Machine-learning estimates, not calculations

compound & theory & remark & interfacial work of separation [J m⁻²] \\
\hline
AlB2-type YSi2(10-11) deposited on trigonal Sc2C(01-11) & ML-r²SCAN+rVV10 & - & 2.14 \\
tetragonal ThOS(001) deposited on defect chalcopyrite ZnIn2Se4(001) & ML-r²SCAN+rVV10 & - & 0.87 \\
tetragonal Nb3B2(111) deposited on hexagonal LaCu2(10-10) & ML-r²SCAN+rVV10 & - & 3.47 \\
rock-salt ThP(100) deposited on β-Mo2N(001) & ML-r²SCAN+rVV10 & - & 2.89 \\
cubic LaNi2(110) deposited on TaN(10-10) [P-62m] & ML-r²SCAN+rVV10 & - & 3.63 \\
tetragonal Ta2B(001) deposited on hexagonal Mo2GaC(0001) & ML-r²SCAN+rVV10 & - & 5.79 \\
P6/mmm ScB2(10-11) on P42/mnm CoGa3(001) & ML-r²SCAN+rVV10 & - & 2.98 \\
orthorhombic Cu2GeTe3(121) deposited on trigonal SrSb2O6(11-20) & ML-r²SCAN+rVV10 & this method failed a lab check: work of separation & 1.05 \\
Fm-3m ScB12(110) on P42/nmc ZrO2(100) & ML-r²SCAN+rVV10 & this method failed a lab check: work of separation & 2.77 \\
tetragonal BaHI(001) deposited on monoclinic MgWO4(010) & ML-r²SCAN+rVV10 & - & 0.36 \\
I41/amd Sn(110) on Pm-3m Ti3AlN(110) & ML-r²SCAN+rVV10 & - & 3.48 \\
hexagonal NbSe2(0001) deposited on rock-salt GdSb(100) & ML-r²SCAN+rVV10 & - & 1.5 \\
tetragonal Ti3Ge(101) deposited on hexagonal AlB2(0001) & ML-r²SCAN+rVV10 & - & 4.69 \\
trigonal CaCd2As2(0001) deposited on rhombohedral MoS2(0001) & ML-r²SCAN+rVV10 & - & 0.48 \\
cubic AuZn(100) deposited on α-Mg3Sb2(0001) & ML-r²SCAN+rVV10 & this method failed a lab check: work of separation & 1.49 \\
C2/m CuAl(001) on F-43m CdS(100) & ML-r²SCAN+rVV10 & this method failed a lab check: work of separation & 1.79 \\
bcc Li(111) deposited on monoclinic Pd5B2(201) & ML-r²SCAN+rVV10 & - & 2.82 \\
La(111) on MoSi-terminated A15-structured Mo3Si(001) & ML-r²SCAN+rVV10 & this method has passed no lab check, and failed one on pairs that react & 3.05 \\
L12 Ni3Si(111) deposited on hexagonal TaS2(0001) & ML-r²SCAN+rVV10 & - & 1.68 \\
cubic Ti2C(100) deposited on α-Al(100) & ML-r²SCAN+rVV10 & - & 2.85 \\
I4/mmm Pt2Si(101) on P42/mnm Ti2N(111) & ML-r²SCAN+rVV10 & - & 3.77 \\
hexagonal Ta2GaC(0001) deposited on β-Ta2N(11-2-1) & ML-r²SCAN+rVV10 & - & 5.18 \\
tetragonal TiGa3(001) deposited on cubic BeSe(100) & ML-r²SCAN+rVV10 & this method failed a lab check: work of separation & 1.89 \\
cubic PbSe(110) deposited on cubic Cs2GeF6(110) & ML-r²SCAN+rVV10 & - & 0.33 \\